Machine-learning estimates, not calculations

| Compound | Symmetry | System | Method | Result |
|---|---|---|---|---|
| m-HfO₂ | - | F–Fe defect pair (F_O–Feᵢ) | ML-HSE06 | binding energy Eb (positive = bound) for F_O[+1] + Feᵢ[−2] → (F_O–Feᵢ)[−1] 1.05 eV |
| θ-Al₂O₃ | #12 | diffusion of O-site C via O vacancies, q=+2 | surrogate r2SCAN | migration barrier 2.74 eV |